crystal  space group  method  mean κ_lat at 300 K with no phonon–isotope scattering (r2SCAN phonon BTE) [W/m-K]
orthorhombic SrCu2GeSe4  Ama2  ML-r2SCAN+rVV10  1.29